Surrogate-model predictions

{"formula": "cubic NaF(100)/cubic AgI(110)", "xc": "ML-estimated r2SCAN+rVV10", "work of separation [J/m2]": 0.19}
{"formula": "R-3c LaAlO3(01-12) on I-42m Cu2ZnGeS4(001)", "xc": "ML-estimated r2SCAN+rVV10", "work of separation [J/m2]": 1.23}
{"formula": "cubic Co2MnSi(110)/tetragonal SnO2(110)", "xc": "ML-estimated r2SCAN+rVV10", "remark": "this method failed a lab check: work of separation", "work of separation [J/m2]": 1.69}
{"formula": "orthorhombic Cu3Al(001)/hexagonal PtSn(10-10)", "xc": "ML-estimated r2SCAN+rVV10", "work of separation [J/m2]": 1.82}
{"formula": "I4/mmm Y2BiO2(101) on Pnma IrGe(011)", "xc": "ML-estimated r2SCAN+rVV10", "work of separation [J/m2]": 1.51}
{"formula": "tetragonal Cu2ZnGeSe4(001)/rhombohedral La4Ti3O12(10-14)", "xc": "ML-estimated r2SCAN+rVV10", "work of separation [J/m2]": 0.82}
{"formula": "cubic ZrRu(110)/cubic YIr2(110)", "xc": "ML-estimated r2SCAN+rVV10", "work of separation [J/m2]": 4.16}
{"formula": "cubic Li3Sb(100)/tetragonal LaOF(001)", "xc": "ML-estimated r2SCAN+rVV10", "work of separation [J/m2]": 1.07}